Neural-network predictions:

When monoclinic C₈H₁₄BrTa₃O₄S (P2₁) is calculated with ML-r2SCAN+rVV10, the valence band DOS mass is 10.4 m_0.
We ran ML-r2SCAN+rVV10 on triclinic C₁₁H₂₄ClIO₂ (P1) and found that its valence band DOS mass is 13.5 m_0.